Estimates from a network trained on simulations for possibly hypothetical materials.

| Compound | Space group | Functional | Mean plasma frequency [eV] |
|---|---|---|---|
| V2CN | P6_3/mmc, No. 194 | ML-r²SCAN, from the Fermi surface | 4.4 |